# ML estimates (not first-principles results)

With ML-DFT-r2SCAN, we obtain for orthorhombic Ba6ZnNb5 [Cmmm] a reflectance (λ = 450 nm) of 50.4 %.